# Estimates from a network trained on simulations

1. LuHf/SiO2: ML-r²SCAN (remark: a learned potential made the glass) unrelaxed interfacial separation energy per unit area 3.27 J m-2